Estimates, from a fitted model

Reminder to self: ML-estimated melting point of CeCo2In [Pmma, orthorhombic] = 1575 K.
SrLaAs2F15 displays an ML-estimated melting point of 606 K.